Machine-learning estimates, not calculations

- hcp Os(0001) with a cubic Nb3Pt(110) overlayer: surrogate r2SCAN+rVV10 ideal work of separation 5.49 J/m²
- AlB2-type YbSi2(10-11) with a hexagonal TiB2(0001) overlayer: surrogate r2SCAN+rVV10 ideal work of separation 3.78 J/m²
- P6/mmm YB2(10-11) on P21/c TaON(100): surrogate r2SCAN+rVV10 (remark: this method failed a lab check: work of separation) ideal work of separation 1.79 J/m²
- Pm-3m Ni3Ge(100) on P-6m2 WN(10-10): surrogate r2SCAN+rVV10 ideal work of separation 3.46 J/m²
- P63/mmc Ti(10-10) on C2/c SrAl4O7(110): surrogate r2SCAN+rVV10 (remark: this method failed a lab check: work of separation) ideal work of separation 2.39 J/m²
- tetragonal TaP(001) with an orthorhombic CrB(111) overlayer: surrogate r2SCAN+rVV10 ideal work of separation 5.22 J/m²
- Sc(0001)/Re-terminated ReB2(0001) (rhenium diboride type): surrogate r2SCAN+rVV10 (remark: this method has passed no lab check, and failed one on pairs that react) ideal work of separation 4.47 J/m²
- cubic Mg3NF3(100) with a cubic Ge(110) overlayer: surrogate r2SCAN+rVV10 ideal work of separation 0.57 J/m²
- monoclinic HfO2(10-1) with an orthorhombic Co2Si(001) overlayer: surrogate r2SCAN+rVV10 (remark: this method failed a lab check: work of separation) ideal work of separation 1.44 J/m²
- Pnma Cr3C2(101) on P6/mmm HfB2(0001): surrogate r2SCAN+rVV10 ideal work of separation 5.51 J/m²
- Zn(0001)/Al2SiO5(001) (andalusite type): surrogate r2SCAN+rVV10 (remark: this method failed a lab check: a work of adhesion's change between two substrates) ideal work of separation 0.55 J/m²
- CoAl(110) on SiC(10−10) (4H structure): surrogate r2SCAN+rVV10 (remark: this method failed its lab check) ideal work of separation 2.97 J/m²